Neural-network predictions for materials that may not exist.

Within ML-r2SCAN with HSE06 band edges, the Zr₅Pb₃/AlN(101̄0) metal-semiconductor junction (remark: this method failed a lab check) is found to have an electron barrier of 2.36 eV. ZrGa2 on ZnO(0001) was studied in ML-r2SCAN with HSE06 band edges (remark: this method failed a lab check), where its electron barrier equals -0.97 eV. the Sc₃Si₅/O-terminated diamond(111) metal-semiconductor junction was studied in ML-r2SCAN with HSE06 band edges (remark: this method failed a lab check), where its electron barrier equals 3.38 eV. the TiSb₂/AlAs(001) metal-semiconductor junction was studied in ML-r2SCAN with HSE06 band edges (remark: this method failed a lab check), where its electron barrier equals 0.83 eV. the Er₃Si₅/ZnO(101̄0) metal-semiconductor junction was studied in ML-r2SCAN with HSE06 band edges (remark: this method failed a lab check; 4f levels left out), where its electron barrier equals -0.40 eV. the Ti₂Ga₃/GaP(110) metal-semiconductor junction was studied in ML-r2SCAN with HSE06 band edges (remark: this method failed a lab check), where its electron barrier equals 1.12 eV. LaB6 on Ga2AsP(001) was studied in ML-r2SCAN with HSE06 band edges (remark: this method failed a lab check), where its electron barrier equals 0.90 eV. NbAl3 on In2AsP(001) was studied in ML-r2SCAN with HSE06 band edges (remark: this method failed a lab check), where its electron barrier equals -0.14 eV.